A fitted model's guesses for possibly hypothetical materials (not simulated directly)

According to an ML model of a learned potential, a-Si$_{22.9}$Sr$_{10.9}$Al$_{5}$O$_{55.1}$N$_{6.1}$ has a density (d) of 3.11 g cm⁻³.
According to an ML model of a learned potential, amorphous Al18Sb12Se70 has a density (d) of 4.39 g cm⁻³.
According to an ML model of a learned potential, amorphous Sr85Si15 oxide has a density (d) of 4.17 g cm⁻³.
According to an ML model of a learned potential, amorphous Se80Ti11Al9 oxynitride with 30% N has a density (d) of 3.83 g cm⁻³.
At the ML model of a learned potential level, amorphous silicon-arsenic-antimony-sulfur (10 at.% Si, 30 at.% As, 15 at.% Sb and 45 at.% S) shows a density (d) of 3.36 g cm⁻³.
At the ML model of a learned potential level, a-Te$_{30.2}$Sc$_{3.7}$O$_{66}$ shows a density (d) of 4.62 g cm⁻³.
At the ML model of a learned potential level, Al2O3-Ta2O5-SiO2-SrO glass (22.4 mol% Ta2O5, 9.3 mol% SiO2 and 3.7 mol% SrO, balance Al2O3) shows a density (d) of 4.43 g cm⁻³.
At the ML model of a learned potential level, amorphous Ge16Sb6Te72Se6 shows a density (d) of 5.44 g cm⁻³.
At the ML model of a learned potential level, amorphous germanium-arsenic-tellurium-sulfur (20 at.% Ge, 18 at.% As, 4 at.% Te and 58 at.% S) shows a density (d) of 2.91 g cm⁻³.
According to an ML model of a learned potential, amorphous germanium-silicon-selenium-sulfur (27 at.% Ge, 22 at.% Si, 35 at.% Se and 16 at.% S) has a density (d) of 3.41 g cm⁻³.
According to an ML model of a learned potential, a-Al$_{16.2}$Si$_{11.3}$Y$_{10.2}$O$_{62.3}$ has a density (d) of 3.39 g cm⁻³.
At the ML model of a learned potential level, amorphous Al63Sb37 oxynitride with 6% N shows a density (d) of 3.97 g cm⁻³.
At the ML model of a learned potential level, amorphous gallium-germanium-tellurium-sulfur (11 at.% Ga, 3 at.% Ge, 67 at.% Te and 19 at.% S) shows a density (d) of 5.13 g cm⁻³.
According to an ML model of a learned potential, a-Si$_{18.2}$Sr$_{9.9}$Sc$_{8.3}$La$_{3.2}$O$_{53.7}$N$_{6.6}$ has a density (d) of 3.67 g cm⁻³.
According to an ML model of a learned potential, amorphous germanium-silicon-selenium (26 at.% Ge, 17 at.% Si and 57 at.% Se) has a density (d) of 3.91 g cm⁻³.
At the ML model of a learned potential level, a-Si$_{25.3}$Al$_{9.3}$Ti$_{4.3}$O$_{37.3}$N$_{23.8}$ shows a density (d) of 2.81 g cm⁻³.
According to an ML model of a learned potential, a-Al$_{17.3}$Si$_{15.8}$Ti$_{3.7}$O$_{60.1}$N$_{3.2}$ has a density (d) of 2.62 g cm⁻³.
According to an ML model of a learned potential, a-Si$_{19.5}$Sc$_{13.4}$Al$_{3.2}$O$_{63.9}$ has a density (d) of 2.77 g cm⁻³.
According to an ML model of a learned potential, amorphous germanium-arsenic-antimony-selenium-sulfur (16 at.% Ge, 18 at.% As, 10 at.% Sb, 8 at.% Se and 48 at.% S) has a density (d) of 3.42 g cm⁻³.
At the ML model of a learned potential level, amorphous silicon-arsenic-selenium-sulfur (4 at.% Si, 33 at.% As, 35 at.% Se and 28 at.% S) shows a density (d) of 3.52 g cm⁻³.
At the ML model of a learned potential level, amorphous germanium-tellurium (51 at.% Ge and 49 at.% Te) shows a density (d) of 5.35 g cm⁻³.
At the ML model of a learned potential level, amorphous germanium-silicon-selenium (16 at.% Ge, 15 at.% Si and 69 at.% Se) shows a density (d) of 3.46 g cm⁻³.
According to an ML model of a learned potential, amorphous As58Te6Se32S4 has a density (d) of 4.36 g cm⁻³.
At the ML model of a learned potential level, a-Si$_{28}$Sr$_{6.3}$Ti$_{2.6}$O$_{54.3}$N$_{8.8}$ shows a density (d) of 2.82 g cm⁻³.
According to an ML model of a learned potential, amorphous Ge10Ga2Te82Se6 has a density (d) of 5.48 g cm⁻³.
According to an ML model of a learned potential, amorphous Sb12S9Te58Se21 has a density (d) of 5.37 g cm⁻³.
According to an ML model of a learned potential, amorphous magnesium-antimony-tellurium (10 at.% Mg, 3 at.% Sb and 87 at.% Te) has a density (d) of 5.67 g cm⁻³.
According to an ML model of a learned potential, amorphous Ga50La33Al17 oxide has a density (d) of 4.83 g cm⁻³.
At the ML model of a learned potential level, a-Si$_{18.1}$Ta$_{12.3}$Ti$_{1.9}$O$_{60.8}$N$_{6.8}$ shows a density (d) of 4.21 g cm⁻³.
At the ML model of a learned potential level, amorphous germanium-silicon-arsenic-selenium-sulfur (32 at.% Ge, 17 at.% Si, 16 at.% As, 31 at.% Se and 4 at.% S) shows a density (d) of 4.11 g cm⁻³.
At the ML model of a learned potential level, amorphous Y37Si35Al28 oxynitride with 24% N shows a density (d) of 3.82 g cm⁻³.
According to an ML model of a learned potential, amorphous germanium-silicon-arsenic-tellurium (10 at.% Ge, 11 at.% Si, 28 at.% As and 51 at.% Te) has a density (d) of 4.89 g cm⁻³.